# Output of a DFT surrogate for possibly hypothetical materials

Zr6H6NO8PrS (space group P-1, No. 2) was studied in ML-r2SCAN+rVV10, where its bulk modulus B_0 equals 140 GPa.

Within ML-HSE06, In2Sr2Ge2Te (space group P6_3mc, No. 186) is found to have an estimated band gap of 0.25 eV.

Within ML-HSE06, Ga5InS6 (space group Cm, No. 8) is found to have a high-frequency relative permittivity of 6.14.

Within ML-r2SCAN, the Al3MnN4(111) surface (space group P-43m, No. 215) is found to have an E_ads(O) from r2SCAN of -0.65 eV.

Within ML-r2SCAN, In2PtSr (space group Cmcm, No. 63) is found to have an estimated band gap of 0.00 eV.

Mo3La4N10 (space group I4/mmm, No. 139) was studied in ML-r2SCAN, where its ħω_p equals 2.47 eV.

Within ML-r2SCAN+U, Ba/V site exchange in barium metavanadate (BaV2O6) (space group C2, No. 5) (charge: 0) is found to have a swap energy ΔE_swap for two nearby atoms of 4.47 eV.

Within ML-r2SCAN+U, the Co2BaGeO6(107) surface (space group I4/mmm, No. 139) (from the bulk band edges) is found to have an ionisation energy of 6.18 eV.

a NbTe4(100)/Pt2B(0001) stack was studied in ML-r2SCAN+rVV10 (remark: this method failed a lab check), where its work of separation equals 1.62 J/m2.

Zn2Rh2LaB (space group P4/mmm, No. 123) was studied in ML-r2SCAN, where its ħω_p equals 3.12 eV.

Within ML-r2SCAN+rVV10 with HSE06 band edges, an aluminum vacancy defect in VAlS4 (space group I222, No. 23) (remark: further charges may be stable) is found to have a (-1/0) defect level above the top of the valence band of 0.92 eV.

Bi2GeTe4(0001) on CdAs2O6(10-10) was studied in ML-r2SCAN+rVV10 with HSE06 band edges, where its valence band offset E_v(Bi2GeTe4) − E_v(CdAs2O6) equals 4.35 eV.

Within ML-r2SCAN, Y6MgSc3Si2Rh (space group Cm, No. 8) is found to have a bulk modulus B_0 of 60 GPa.

Within ML-r2SCAN+U, a neutral oxygen vacancy defect in MoCrBa2O6 (space group I4/m, No. 87) (O-rich chemical potentials) is found to have a defect formation energy of 5.13 eV.

Within ML-r2SCAN+U, Ba4Mn4VO3(AsO4)(As2O7)3 (space group P1) is found to have a modulus of elasticity in shear of 25.9 GPa.

ZrK2Si3O9 (space group P6_3/m, No. 176) was studied in ML-HSE06, where its high-frequency relative permittivity equals 2.59.

Within ML-r2SCAN, quasi-harmonic to first order, Rh2Co (space group Fm-3m, No. 225) is found to have a mean linear thermal expansion coefficient at 300 K from r2SCAN of 10.0 ppm/K.

Sb3Ru on amorphous Al2O3 was studied in ML-r2SCAN (remark: a learned potential made the glass), where its W_sep (unrelaxed) equals 0.16 J/m2.

Within ML-r2SCAN+rVV10, Ta2O5-ZrO2-La2O3 glass (41.9 mol% Ta2O5 and 5.1 mol% La2O3, balance ZrO2) (remark: a learned potential made the glass) is found to have a modulus of elasticity of 105 GPa.

Within ML-r2SCAN+rVV10 with HSE06 band edges, phosphorene monolayer on a Rh(111) electrode (remark: this method failed a lab check) is found to have a barrier height Φ_Bn of 0.48 eV.

Al3Au2IrZr3 (space group P-62m, No. 189) was studied in ML-r2SCAN, where its modulus of elasticity in shear equals 73 GPa.

Within ML-r2SCAN with HSE06 band edges, Si(100) contacted by PdGa5, with segregated As (remark: this method failed a lab check) is found to have a barrier height Φ_Bn of 0.45 eV.

Within an ML model of the study of adsorption in HSE06+D4 (starting from r2SCAN's structures), the Mo3NaS4(0001) surface (space group P-3m1, No. 164) is found to have an adsorption energy E_ads of CO calculated using HSE06 with the D4 dispersion correction of -0.77 eV.

Ti3Sc7Hf4CN13 (space group P6_3mc, No. 186) was studied in ML-r2SCAN, where its modulus of elasticity in shear equals 178 GPa.